Machine-learning estimates, not calculations

1. monoclinic ZrO2, C on O's site next to In on Zr's site: ML-predicted HSE06 (remark: shallow levels aren't counted) +1/0 transition level relative to the CBM (downward) 2 eV
2. α-quartz SiO2, one Na atom in an interstitial position adjacent to an interstitial Na atom: ML-HSE06 binding energy (positive if they attract) (Na_i(-1) + Na_i(+1) → Na_i–Na_i(0)) 2.23 eV
3. m-HfO2, single Cu atom replacing Hf directly beside the Ba_Hf substitutional defect: ML-predicted HSE06 binding energy in the neutral charge state 1.88 eV
4. α-Al2O3, nearest-neighbour pair of one Se atom in place of a host O atom and substitutional Ti on the Al site: ML-HSE06 (remark: shallow levels aren't counted) transition level above valence band (+2/+1) 1.26 eV
5. Hf0.5Zr0.5O2 in hafnia's polar orthorhombic form, with Hf and Zr in alternate (001) planes, Li atom occupying a Zr site next to Ta on the Hf site: estimated HSE06 fixed-charge binding energy (q = -6) -0.94 eV
6. rock-salt MgO, complex of an extra Mn atom between lattice sites and an interstitial Cr atom at nearest-neighbour separation: ML-estimated HSE06 (remark: shallow levels aren't counted) energy of the +2/+1 transition above the valence band top 4.05 eV
7. rutile SnO2, substitutional Ti on the Sn sublattice beside Te on the O site: ML-predicted HSE06 (remark: shallow levels aren't counted) location of ε(+4/+2) above the valence band edge 0.8 eV
8. wurtzite AlN [P63mc], first-neighbour pair formed by a vacant Al site and Cl at a site normally held by N: ML-predicted HSE06 (remark: shallow levels aren't counted) transition level above valence band (0/-1) 2.61 eV
9. 4H-SiC, As on the Si site paired with an extra, interstitial Fe atom: ML-predicted HSE06 pair binding energy (As_Si(+1) + Fe_i(0) + e⁻ → As_Si–Fe_i(0)) 0.13 eV
10. crystalline InGaZnO4, with Ga and Zn ordered in rows, 1NN complex of As occupying one O site with Na substituting for Zn: ML-predicted HSE06 energy lowering upon pairing, As_O(+2) + Na_Zn(-1) → As_O–Na_Zn(+1) 1.34 eV